Surrogate-model predictions

At the ML-predicted r2SCAN+rVV10 level, R-3m SrSn2As2(0001) on Pnnm PtGe2(110) shows a work of separation of 0.66 J/m². According to ML-predicted r2SCAN+rVV10, a tetragonal InBi(001)/orthorhombic TiSi(210) junction has a work of separation of 0.93 J/m².